# Approximate values from a learned model for known or invented materials

We ran ML-r²SCAN on ordered Ga$_{0.25}$Al$_{0.75}$Sb$_{0.25}$As$_{0.75}$ in R3m, rhombohedral and found that its bulk modulus K is 69 GPa.
We ran ML-r²SCAN+D3 on Ga$_{0.05}$Si$_{0.13}$S$_{0.82}$ glass (remark: a learned potential made the glass) and found that its predicted E$_{g}$ (without band tails) is 2.30 eV.